# Properties predicted by machine learning for possibly hypothetical materials (not simulated directly)

1. trigonal Bi1 Cd1 O6 Sm1 (P-31c): ML-DFT (r2SCAN) hole mass (in the ab plane) 5.8 m_e
2. In0.3125Al0.6875As0.5P0.5/InGaAs (In fraction 0.0625) heterostructure grown on GaAs(001): ML-HSE06 + spin-orbit coupling estimated second layer's gap 1.18 eV
3. La3Zn8Fe10Co3Cu3B6 (C2/m): ML-DFT (r2SCAN) resistivity times mean free path along worst axis 40.1 ×10⁻¹⁶ Ω m²
4. Ga2Ge2AsPSe2 (C2): ML-r²SCAN+rVV10 and r²SCAN largest thickness coupling k2 0.47 %
5. Sr2CdSc (F-43m): ML-DFT (r2SCAN) elastic constant (C44) 23.6 GPa
6. tetragonal Al1 Ca2 Ge2 (P4/mbm): ML-DFT (r2SCAN) interband ε2 (0.75 eV) 19.2
7. monoclinic C2 La2 Mo1 (C2/m): ML-DFT (r2SCAN) states at Fermi level 0.441 per eV per atom
8. triclinic Mn1 Nb4 O12 (P1): ML-r²SCAN+U hole density of states mass 8.5 m_e